Q: What does ML-r2SCAN give for TiCrCAl (P6_3mc)?
A: The ε2 at 2 eV excluding the intraband (Drude) term is 19.